Estimates, from a fitted model

Columns: ML-estimated band gap [eV]; ML-estimated thermal conductivity [W/m·K]
Bi1.49Sb0.51YO4Cl = 2.18 1.51
SnZrSe2.85S0.15 = 0.99 1.09
V2AgSb3O10 = 2.16 1.78
NaScSe1.96S0.04O6 = 5.48 1.97
MgNi2MoO6 = 2.04 4.48
K3Nb2IrSe11 = 1.35 0.86
Lu6RuO11 = 1.69 2.64
Dy2Ir2Se7 (Fd-3m) = 0.77 2.17
Na2MnGe2S6 = 2.44 1.47
GdSI = 3.56 1.30
Nd3Eu2Te4N2Cl5 = 1.00 1.28
Nd4InSbSe9 (P41212) = 1.44 0.54
La(GaTe2)3 = 0.85 0.78
Tl2P2PdS6 = 1.89 0.91
Be2IN = 3.65 11.9
KCu2TeO6 = 2.16 2.74
IrNF = 1.43 17.8
NaIn(AsO3)4 = 3.95 4.14
Rb2HgS2 = 3.05 0.87
TbAgO2 = 3.43 5.5
Sm3TaS3O4 = 2.34 1.25
Pb0.96Sn0.04Se = 0.16 1.50
CuPdSe2O7 = 2.31 3.21
SrAl2Zn2Sb4 = 0.62 1.59